Surrogate-model predictions

An interstitial Co atom paired with an interstitial Ni atom in 4H-SiC was studied in ML-hybrid DFT (HSE06), where its binding energy (positive if they attract) (Co_i(0) + Ni_i(-1) → Co_i–Ni_i(-1)) equals 0.96 eV.
Substitutional S paired with an interstitial Cu atom in cubic diamond (C) was studied in ML-predicted hybrid DFT (HSE06), where its binding energy (positive if they attract) (S_C(+1) + Cu_i(+1) → S_C–Cu_i(+2)) equals -0.42 eV.
Se at the O position paired with interstitial O in β-Ga<sub>2</sub>O<sub>3</sub> (space group No. 12) was studied in ML-estimated hybrid DFT (HSE06), where its binding energy (positive if they attract) (Se_O(+4) + O_i(+1) → Se_O–O_i(+5)) equals 0.71 eV.
Within estimated hybrid DFT (HSE06), La at the Mg position paired with Sc at the Mg position in MgO (space group No. 225) is found to have a binding energy (positive if they attract) (La_Mg(+1) + Sc_Mg(0) → La_Mg–Sc_Mg(+1)) of 0.17 eV.
Within ML-estimated hybrid DFT (HSE06), Cu on Ga's site next to S on N's site in wurtzite GaN (space group P63mc) (remark: shallow levels aren't counted) is found to have a transition level above valence band (0/-1) of 1.22 eV.
Migration of the Ta interstitial in fluorite-type CaF<sub>2</sub> (5+ charge state) was studied in ML-DFT (r2SCAN), where its migration barrier equals 3.34 eV.
In at the Hf position paired with Nb at the Hf position in monoclinic HfO<sub>2</sub> (space group No. 14) was studied in ML-hybrid DFT (HSE06) (remark: shallow levels aren't counted), where its transition level above valence band (-1/-2) equals 4.74 eV.
Be on In's site next to Hf on In's site in bixbyite In2O3 (space group Ia-3) was studied in surrogate hybrid DFT (HSE06), where its binding energy (positive if they attract) (Be_In(0) + Hf_In(+1) → Be_In–Hf_In(+1)) equals 0.2 eV.
Hf at the Al position paired with Sn at the Al position in α-Al<sub>2</sub>O<sub>3</sub> (space group No. 167) was studied in ML-hybrid DFT (HSE06) (remark: shallow levels aren't counted), where its transition level above valence band (+2/0) equals 4.84 eV.
Within surrogate hybrid DFT (HSE06), substitutional Ge paired with an interstitial vanadium atom in Si-I is found to have a binding energy (positive if they attract) (Fermi level at the conduction band's bottom) of 0.03 eV.
Fe on Al's site next to S on N's site in wurtzite AlN (space group P63mc) was studied in ML-estimated hybrid DFT (HSE06) (remark: shallow levels aren't counted), where its transition level above valence band (0/-1) equals 5.57 eV.
B at the Hf position paired with an interstitial Cl atom in zircon-type HfSiO<sub>4</sub> was studied in ML-estimated hybrid DFT (HSE06), where its binding energy (positive if they attract) (Fermi level at the valence band's top) equals 1.99 eV.